As3 Be3 In3 K1 P3 Rb2 in Imm2 / ML-r²SCAN+rVV10 / bulk modulus 42.2 GPa